ML estimates for real and hypothetical materials (not simulated directly).

Compound & Symmetry & Theory & Interband imaginary permittivity ε″ at 0.5 eV \\
\hline
BaRh2Cu3 & Cmcm, No. 63 & ML-DFT (r2SCAN) & 56 \\